Machine-learning estimates, not calculations

crystal; symmetry; case; method; remark; result
zinc-blende GaAs; F-43m; P on Ga's site next to Y on Ga's site; ML-predicted HSE06 hybrid DFT; -; pair binding energy ((P(Ga)–Y(Ga))^{×} formed from P(Ga)^{×} + Y(Ga)^{×}, positive = bound) 0.31 eV
diamond-cubic germanium; -; complex formed by an interstitial vanadium atom and a substitutional tin impurity; ML-estimated HSE06 hybrid DFT; shallow levels aren't counted; transition level ε(1+/2+) measured from the VBM 0.25 eV
cubic boron nitride; -; cobalt–carbon defect pair (Co(i)–C(B)); surrogate HSE06 hybrid DFT; -; pair binding energy (neutral pair from neutral constituents, positive = bound) 2.57 eV
zincblende Si0.5Ge0.5; -; vacancy–sulfur defect pair (VSi–SGe), modeled as an ordered alloy; ML-predicted HSE06 hybrid DFT; shallow levels aren't counted; transition level ε(2-/1-) measured from the VBM 0.92 eV
rocksalt magnesium oxide; -; carbon–lanthanum defect pair (C(i)–La(Mg)); estimated HSE06 hybrid DFT; shallow levels aren't counted; transition level ε(1+/2+) measured down from the CBM 3.73 eV
sinoite (disilicon dinitride oxide); -; selenium–phosphorus defect pair (SeN–PSi); ML-estimated HSE06 hybrid DFT; shallow levels aren't counted; transition level ε(0/2+) measured from the VBM 3.09 eV
zircon-type hafnium silicate; -; molybdenum–cadmium defect pair (MoSi–CdHf); ML-estimated HSE06 hybrid DFT; -; pair binding energy ((Cd(Hf)–Mo(Si))′′′′ formed from Cd(Hf)′′ + Mo(Si)′′, positive = bound) -0.94 eV
4H-SiC; P63mc; Ba on C's site next to In on Si's site; estimated HSE06 hybrid DFT; -; pair binding energy ((Ba(C)–In(Si))^{×} formed from Ba(C)^{•} + In(Si)′, positive = bound) 1.3 eV
c-silicon; -; chlorine–carbon defect pair (Cl(i)–C(i)); ML-estimated HSE06 hybrid DFT; -; pair binding energy (Fermi level at the valence band maximum, positive = bound) 1.27 eV
monoclinic ZrO2; P21/c; Li on Zr's site next to Nb on Zr's site; ML-predicted HSE06 hybrid DFT; shallow levels aren't counted; transition level ε(1+/2+) measured from the VBM 0.58 eV
beta-silicon nitride; -; chromium–silicon defect pair (Cr(i)–Si(N)); surrogate HSE06 hybrid DFT; shallow levels aren't counted; transition level ε(1+/2+) measured down from the CBM 3.75 eV
monoclinic hafnium oxide; -; cobalt–tungsten defect pair (Co(i)–W(Hf)); surrogate HSE06 hybrid DFT; -; pair binding energy ((W(Hf)–Co(i))^{•} formed from W(Hf)^{×} + Co(i)^{•}, positive = bound) 0.35 eV
monoclinic ordered Hf0.5Zr0.5O2; #7; lutetium–gallium defect pair (LuZr–GaZr), modeled as an ordered alloy; ML-estimated HSE06 hybrid DFT; shallow levels aren't counted; transition level ε(2-/0) measured from the VBM 1.2 eV
CuAu-type In0.5Ga0.5As; -; sulfur–hafnium defect pair (SAs–HfIn), modeled as an ordered alloy; ML-HSE06 hybrid DFT; shallow levels aren't counted; transition level ε(0/2+) measured from the VBM 0.52 eV
cubic Y2O3; Ia-3; Se on O's site next to Sr on Y's site; ML-HSE06 hybrid DFT; shallow levels aren't counted; transition level ε(1+/3+) measured from the VBM 0.84 eV
monoclinic IGZO; #10; lithium–lanthanum defect pair (LiZn–LaIn), modeled as an ordered alloy; ML-estimated HSE06 hybrid DFT; -; pair binding energy ((La(In)–Li(Zn))^{•} formed from La(In)^{×} + Li(Zn)^{•}, positive = bound) 0.26 eV
zincblende gallium antimonide; -; phosphorus interstitial migration, -1 charge state; surrogate r2SCAN meta-GGA; -; migration barrier 0.79 eV
C; Fd-3m; O on C's site next to interstitial Cl; ML-HSE06 hybrid DFT; -; pair binding energy (Fermi level at the conduction band minimum, positive = bound) 4.41 eV
low quartz (silica); -; calcium–beryllium defect pair (CaSi–BeSi); ML-estimated HSE06 hybrid DFT; shallow levels aren't counted; transition level ε(3-/2-) measured down from the CBM 3.01 eV
wurtzite aluminum nitride; #186; chromium–oxygen defect pair (Cr(i)–O(N)); surrogate HSE06 hybrid DFT; -; pair binding energy (Fermi level in the middle of the gap, positive = bound) -0.59 eV
2H-tungsten diselenide; #194; molybdenum–lithium defect pair (MoW–LiW); surrogate HSE06 hybrid DFT; -; pair binding energy ((Li(W)–Mo(W))′′ formed from Li(W)′′ + Mo(W)^{×}, positive = bound) 0.05 eV
wurtzite gallium nitride; -; zinc–selenium defect pair (ZnGa–SeN); ML-HSE06 hybrid DFT; -; pair binding energy (neutral pair from neutral constituents, positive = bound) 3.69 eV
rocksalt zirconium nitride; -; diffusion of nitrogen-site chromium via nitrogen vacancies; ML-estimated r2SCAN meta-GGA; -; migration barrier 3.83 eV
zincblende indium phosphide; -; manganese–arsenic defect pair (MnIn–AsIn); ML-HSE06 hybrid DFT; -; pair binding energy ((As(In)–Mn(In))^{••} formed from As(In)^{••} + Mn(In)^{×}, positive = bound) 0.18 eV
cassiterite (tin dioxide); -; hydrogen–titanium defect pair (H(i)–Ti(Sn)); surrogate HSE06 hybrid DFT; shallow levels aren't counted; transition level ε(1+/2+) measured from the VBM 0.04 eV
sphalerite (zinc sulfide); -; carbon–nitrogen defect pair (C(i)–N(S)); surrogate HSE06 hybrid DFT; -; pair binding energy ((N(S)–C(i))^{•} formed from N(S)′ + C(i)^{••}, positive = bound) 3.24 eV
rhombohedral lanthanum aluminate; -; sulfur–nitrogen defect pair (SO–NO); ML-HSE06 hybrid DFT; shallow levels aren't counted; transition level ε(1+/2+) measured from the VBM 1.78 eV
ZnSe (zinc monoselenide); -; defect pair of a vacant Zn site and a substitutional B impurity at the Zn site; ML-estimated HSE06 hybrid DFT; -; pair binding energy (Fermi level in the middle of the gap, positive = bound) 0.98 eV
tetragonal strontium titanate; #140; nickel–indium defect pair (NiTi–InTi); ML-predicted HSE06 hybrid DFT; -; pair binding energy ((In(Ti)–Ni(Ti))′′ formed from In(Ti)′ + Ni(Ti)′, positive = bound) -0.08 eV
fcc gold; -; diffusion of gold-site yttrium via gold vacancies; estimated r2SCAN meta-GGA; -; migration barrier 1.16 eV
anatase titanium dioxide; #141; lithium–selenium defect pair (Li(i)–Se(O)); estimated HSE06 hybrid DFT; shallow levels aren't counted; transition level ε(3+/5+) measured from the VBM 1.52 eV
rocksalt tantalum carbide; -; diffusion of tantalum-site vanadium via tantalum vacancies; ML-estimated r2SCAN meta-GGA; -; migration barrier 4.61 eV